Output of a DFT surrogate for real and hypothetical materials (not first-principles results):

* ordered MgSe$_{0.75}$S$_{0.25}$ in P$\bar{4}$3m, S diffusing interstitially, path: the easiest: ML-HSE06 on a learned potential's paths diffusion barrier 0.7 eV
* Ni (110) contact to monolayer MoTe$_2$: ML-r2SCAN+rVV10 with HSE06 band edges (remark: this method failed a lab check) Schottky barrier Φ$_n$ 0.7 eV
* junction between In$_{0.5}$Ga$_{0.5}$As$_{0.9375}$Sb$_{0.0625}$ and In$_{0.3125}$Al$_{0.6875}$As, pseudomorphic on In$_{0.375}$Al$_{0.625}$As(001): ML-HSE06 + spin-orbit coupling (remark: this method failed a lab check) E$_v$(In$_{0.5}$Ga$_{0.5}$As$_{0.9375}$Sb$_{0.0625}$) - E$_v$(In$_{0.3125}$Al$_{0.6875}$As) 0.5 eV
* PdBi$_2$ contact to monolayer MoS$_2$: ML-r2SCAN+rVV10 with HSE06 band edges (remark: this method failed a lab check) Schottky barrier Φ$_n$ 0.2 eV
* CaAl2S4 in Fddd: ML-r²SCAN (remark: without LO-TO splitting) highest Γ-point phonon frequency 522 cm-1
* Cu1 Mn1 Ti6 in I4/mmm: ML-r²SCAN plasma frequency 2.8 eV
* Fe1 Li1 Mn2 O4 in I$\bar{4}$2m: ML-r²SCAN bulk modulus B$_0$ 108 GPa
* amorphous Fe72Mg28 oxide: ML-r²SCAN (remark: a learned potential made the glass) low-frequency dielectric constant 14